Machine-learning estimates, not calculations

With ML-predicted r²SCAN+rVV10, we obtain for Pm-3m HfRu(111) on R-3m Ba2NF(10-14) (remark: this method failed a lab check: work of separation) a work of separation (WoS) of 1.94 J/m^2.
Calculations on the Fm3̄m Pd(100)/P6/mmm YbSi₂(112̄1) interface with ML-predicted r²SCAN+rVV10 yield a work of separation (WoS) of 4.35 J/m^2.
With ML-predicted r²SCAN+rVV10, we obtain for the I4/mcm Nb₅Si₃(100)/P2/c ScTaO₄(010) interface (remark: this method failed a lab check: work of separation) a work of separation (WoS) of 1.53 J/m^2.
Calculations on the Pbcn W₂C(101)/F4̄3m NiMnSb(111) interface with ML-predicted r²SCAN+rVV10 yield a work of separation (WoS) of 4.07 J/m^2.
Calculations on P42/mnm SnO2(100) on R-3m Th3N4(0001) with ML-predicted r²SCAN+rVV10 yield a work of separation (WoS) of 2.09 J/m^2.
With ML-predicted r²SCAN+rVV10, we obtain for Zr(0001) on CaZrO3(001) (orthorhombic perovskite structure) (remark: this method failed a lab check: a work of adhesion's change between two substrates) an interfacial cleavage energy of 2.19 J/m^2.
Calculations on the P6₃/mmc MnAs(101̄0)/P6/mmm YB₂(101̄1) interface with ML-predicted r²SCAN+rVV10 yield a work of separation (WoS) of 1.96 J/m^2.
With ML-predicted r²SCAN+rVV10, we obtain for the P6₃/mmc PtSn(101̄0)/F4̄3m GaP(100) interface (remark: this method failed a lab check: work of separation) a work of separation (WoS) of 1.73 J/m^2.
With ML-predicted r²SCAN+rVV10, we obtain for the I4₁/a BaMoO₄(001)/I4/mcm AgAuF₄(100) interface a work of separation (WoS) of 0.51 J/m^2.
With ML-predicted r²SCAN+rVV10, we obtain for the Fd3̄m Y₂Ti₂O₇(110)/F4̄3m CuI(110) interface a work of separation (WoS) of 0.36 J/m^2.
Calculations on the Pnma HfSi(001)/P6₃/mmc AlTi₄N₃(0001) interface with ML-predicted r²SCAN+rVV10 yield a work of separation (WoS) of 3.95 J/m^2.
Calculations on the Im3̄m W(110)/I4/mmm Ca₄As₂O(101) interface with ML-predicted r²SCAN+rVV10 (remark: this method failed a lab check: work of separation) yield a work of separation (WoS) of 2 J/m^2.
With ML-predicted r²SCAN+rVV10, we obtain for I-42d MgSiAs2(110) on I-42d CuGaSe2(110) a work of separation (WoS) of 0.62 J/m^2.
Calculations on Pnnm PtGe2(010) on P42/nmc ZrO2(001) with ML-predicted r²SCAN+rVV10 (remark: this method failed a lab check: work of separation) yield a work of separation (WoS) of 0.85 J/m^2.
With ML-predicted r²SCAN+rVV10, we obtain for the Cmcm Pd₃S(001)/I4/mmm Na₂HgO₂(110) interface (remark: this method failed a lab check: work of separation) a work of separation (WoS) of 1.07 J/m^2.
With ML-predicted r²SCAN+rVV10, we obtain for the Fmmm Cs₂P₃(111)/P6₃mc CdBr₂(0001) interface a work of separation (WoS) of 0.29 J/m^2.